Task: estimate the ML-r²SCAN result for cubic Al1 Cr1 Rh2 in Fm-3m.
Answer: Poisson's ratio (μ) 0.358

Task: estimate the ML-r2SCAN+rVV10 result for orthorhombic As4 Cs2 Ge1 Mg3 in C222.
Answer: hole effective mass along [001] 1.10 m_e

Q: What does ML-r²SCAN give for cubic Ga1 Ge1 La1 Y1 in F-43m?
A: The interband ε<sub>2</sub> at 0.75 eV is 26.9.

Q: What does ML-r²SCAN give for tetragonal Ca2 Ge3 V2 in P-42m?
A: The abs(P(E<sub>F</sub>)) is 1.4 %.